Machine-learning estimates, not calculations

With ML-predicted r2SCAN+rVV10, we obtain for tetragonal ZrO2 (001) deposited on NaCl-type NaH (100) a work of separation of 0.53 J/m².

With ML-predicted r2SCAN+rVV10, we obtain for P6/mmm CoSn(10-10) on P63/mmc ZrNi3(10-10) a work of separation of 4.07 J/m².

With ML-predicted r2SCAN+rVV10, we obtain for A15 Cr3Si (100) deposited on tetragonal Mo5Ge3 (100) a work of separation of 3.52 J/m².

With ML-predicted r2SCAN+rVV10, we obtain for tetragonal Ba2ZrO4 (001) deposited on half-Heusler VFeSb (100) a work of separation of 1.54 J/m².

With ML-predicted r2SCAN+rVV10, we obtain for B2 TbMg (100) deposited on hexagonal Tb (10-10) a work of separation of 2.25 J/m².

Calculations on Pb (001) in contact with C-terminated W2C (110) (ζ-Fe2N type) with ML-predicted r2SCAN+rVV10 (remark: this method has passed no lab check, and failed one on pairs that react) yield a work of separation of 1.41 J/m².

Calculations on cubic V3Si (111) deposited on cubic CaF2 (111) with ML-predicted r2SCAN+rVV10 (remark: this method failed a lab check: work of separation) yield a work of separation of 1.48 J/m².

Calculations on α-Al (111) deposited on trigonal Ti2O (01-11) with ML-predicted r2SCAN+rVV10 yield a work of separation of 2.49 J/m².

With ML-predicted r2SCAN+rVV10, we obtain for tetragonal VNi3 (112) deposited on perovskite Ti3AlN (100) a work of separation of 4.05 J/m².

With ML-predicted r2SCAN+rVV10, we obtain for fcc Pb (100) deposited on tetragonal Nb5Ge3 (110) a work of separation of 2.09 J/m².

Calculations on hexagonal YB2 (10-11) deposited on MAX-phase Ti2GaN (0001) with ML-predicted r2SCAN+rVV10 yield a work of separation of 3.66 J/m².

Calculations on cubic PtAl (110) deposited on cubic PbS (110) with ML-predicted r2SCAN+rVV10 (remark: this method failed a lab check: work of separation) yield a work of separation of 1.35 J/m².

With ML-predicted r2SCAN+rVV10, we obtain for antifluorite Na2O (111) deposited on rhombohedral NaHoS2 (0001) a work of separation of 0.89 J/m².

Calculations on tetragonal Cr5B3 (112) deposited on orthorhombic ZrSi (001) with ML-predicted r2SCAN+rVV10 yield a work of separation of 3.92 J/m².

Calculations on pyrite-type CuS2 (100) deposited on hexagonal NbN (10-10) with ML-predicted r2SCAN+rVV10 yield a work of separation of 0.63 J/m².

Calculations on Ba (110) in contact with Zr-terminated Zr2SnC (0001) (211 MAX type) with ML-predicted r2SCAN+rVV10 (remark: this method has passed no lab check, and failed one on pairs that react) yield a work of separation of 1.59 J/m².

With ML-predicted r2SCAN+rVV10, we obtain for Fm-3m Rh2P(110) on Pm-3m TlCl(110) (remark: this method failed a lab check: work of separation) a work of separation of 0.96 J/m².

With ML-predicted r2SCAN+rVV10, we obtain for fcc Cu (111) deposited on WC-type MoP (10-10) a work of separation of 3.11 J/m².

With ML-predicted r2SCAN+rVV10, we obtain for anti-PbCl2-type Cs2S (001) deposited on cubic KCl (100) a work of separation of 0.25 J/m².

Calculations on rhombohedral RbNdO2 (0001) deposited on orthorhombic Sc2S3 (001) with ML-predicted r2SCAN+rVV10 yield a work of separation of 0.42 J/m².

Calculations on P4/mmm FePt(101) on Fm-3m HfC(100) with ML-predicted r2SCAN+rVV10 yield a work of separation of 2.39 J/m².

Calculations on trigonal Ta2C (01-11) deposited on rock-salt GdSb (100) with ML-predicted r2SCAN+rVV10 yield a work of separation of 2.38 J/m².

Calculations on tetragonal InBi (001) deposited on rhombohedral LaCuO3 (01-12) with ML-predicted r2SCAN+rVV10 yield a work of separation of 1.74 J/m².

Calculations on Rh (111) in contact with LaGaO3 (120) (orthorhombic perovskite type) with ML-predicted r2SCAN+rVV10 (remark: this method failed a lab check: a work of adhesion's change between two substrates) yield a work of separation of 1.74 J/m².